Surrogate-model predictions for materials that may not exist.

Calculations on Rb3V2F7 [#139] with ML-r²SCAN+U yield a hole effective mass along c of 41 mₑ. With ML-DFT (r2SCAN), we obtain for Ba2BiNbO6 [#99] a hole effective mass along c of 0.8 mₑ.